Output of a DFT surrogate for possibly hypothetical materials (not first-principles results).

compound, space group, theory, result
C₂H₆N₈O₃Lu, #14, ML-r2SCAN+rVV10, predicted E_g^dir (with SOC) 4.27 eV
Fe(110) on top of Al₂SiO₅(001), -, ML-r2SCAN+rVV10, interfacial separation 1.71 Å
Zr2Ti5ZnB2, P4/mbm, ML-r²SCAN, reflectivity for light of wavelength 650 nm 54.3 %
Tm₂Se₂S, #62, ML-HSE, electronic part of the polarisability (α_el) 18.3 Å³ per formula unit